Values estimated by a neural network for materials that may not exist:

Within ML-r2SCAN+rVV10 and r2SCAN, BaSrBeSbAs (Cmc2$_1$) is found to have a second-order elastic constant C$_{44}$ of 20.7 GPa. Ba$_2$LaGaSe$_5$ (P$\bar{1}$) was studied in ML-r2SCAN+rVV10, where its second-order elastic constant C$_{44}$ equals 18.6 GPa. La$_8$P$_3$Te$_3$S (R$\bar{3}$m) was studied in ML-r2SCAN+rVV10, where its second-order elastic constant C$_{44}$ equals 45.3 GPa. Within ML-DFT (r2SCAN), Ti$_2$Mo$_3$Fe$_2$ (R$\bar{3}$m) is found to have a second-order elastic constant C$_{44}$ of 70.0 GPa.